Task: estimate the ML-r2SCAN with HSE06 band edges result for a carbon-on-oxygen substitution (CO) in Sr4Nb2O9 in P6_3/m (remark: further charges may be stable).
Answer: transition level ε(0/−1) measured from the VBM 3.18 eV